ML estimates

[ML-r²SCAN with HSE06 band edges] Ti2Ga/diamond(100) interface (remark: this method failed a lab check): Schottky barrier Φn = 3.69 eV
[ML-r²SCAN+rVV10] Cs2AcNpSe4 (space group P2/m, monoclinic): shear modulus G = 19.8 GPa
[ML-r2SCAN] NaCuSnS3 (space group P-1, triclinic): static εr = 11.6
[ML-HSE06] SrCu2In (space group R-3m, rhombohedral): estimated E_gap = 0.00 eV
[ML-HSE06 + SOC] MgSe/Ga0.875In0.125Sb interface on GaSb(001) (remark: this method failed a lab check): conduction band offset ΔEc (positive if lower in the first layer) = -0.40 eV
[ML-HSE06] sodium chromium diphosphate (001) (space group C2, monoclinic), from the bulk band edges: ionisation energy = 8.95 eV
[ML-r²SCAN+rVV10] Cs3Bi2Br6F3 (space group P-3m1, trigonal): electron band mass = 0.53 m₀
[ML-r2SCAN] Zr18TiGa8O5 (space group P1): incompressibility = 134 GPa
[ML-r²SCAN+rVV10] Tl3La3ZrS8 (space group R-3m, rhombohedral): electron band mass = 0.94 m₀
[ML-r2SCAN] trititanium tetranitride (space group I-43d, cubic): optical dielectric constant = 16.3
[ML-r2SCAN] MgPd2Sn (space group Fm-3m): shear modulus G = 42.5 GPa
[ML-r2SCAN] Sr5Pt2 (110) (space group C2/c, monoclinic): surface formation energy = 0.53 J m⁻²
[ML-r²SCAN+rVV10] Na2TlBiBr6 (space group R3): hole eff. mass = 1.20 m₀
[ML-r2SCAN] HfO2 (space group I41/amd), neutral O vacancy, O-rich: E_form = 6.83 eV
[ML-r2SCAN] body-centered cubic vanadium metal, Mg at infinite dilution: enthalpy of solution from the pure element = 1.38 eV
[ML-r²SCAN+rVV10 with HSE06 band edges] Pb(001)/SrHfO3(001): Schottky barrier Φn = 2.09 eV
[ML-r²SCAN+U and HSE06] Co3Mo8O23F7 (space group Pmn21): static εr = 10.8
[ML-r²SCAN, quasi-harmonic to first order] La5CTe4 (space group I4, tetragonal): r²SCAN orientation-averaged coefficient of linear thermal expansion at 300 K = 11.5 ppm/°C
[ML-r2SCAN] MoPt2Si3/GaN(000-1) interface: specific interface energy γi = 1.18 J m⁻²
[ML-r2SCAN] KNaLiGaO3 (space group C2/c, monoclinic): electron band mass = 0.44 m₀
[ML-r2SCAN] elemental iron (space group P63/mmc, hexagonal), Au at infinite dilution: enthalpy of solution from the pure element = 0.85 eV
[ML-r2SCAN] GaW/HfO2 (remark: a learned potential made the glass; this method failed a lab check): eWF = 3.94 eV
[ML-r2SCAN] Ca8Cd6InPb2 (10-10) (space group P3m1, trigonal): E_ads of NH3 (r2SCAN) = -0.87 eV
[ML-r²SCAN+rVV10] Pd(001)/Ni2B(101) (remark: this method failed a lab check): interface separation energy = 4.10 J m⁻²
[ML-r2SCAN] Ti4Nb3Si12W8 (space group I4/m, tetragonal): electron-phonon resistivity at 300 K = 62 uOhm cm
[ML-r2SCAN] mercury gallium sulfide (space group Fd-3m, cubic): estimated E_gap = 1.07 eV
[ML-r²SCAN+rVV10 with HSE06 band edges] Pnma Ca2GeO4(101)/P63/mmc BN(0001) junction: valence band offset ΔEv (positive if lower in the substrate) = 0.45 eV
[ML-r²SCAN with hybrid band edges] Ti0.7Ga0.3O1.85 gate dielectric on 4H-SiC (remark: a learned potential made the glass; this method failed a lab check): conduction band offset (insulator relative to the semiconductor) = -0.16 eV
[ML-r2SCAN] Ta-doped Pd at 750 K: Gibbs free energy of grain boundary segregation = -0.04 eV
[ML-r²SCAN+rVV10] Pnma Cs2S(100) on Pm-3m KMgF3(100) (remark: this method failed a lab check): work of separation per unit area = 0.45 J m⁻²
[ML-r²SCAN+rVV10] Cd3BeS8 (space group R3): incompressibility = 63 GPa
[ML-r2SCAN] C13H12N4O (space group P-1, triclinic): r2SCAN electronic dielectric constant = 3.08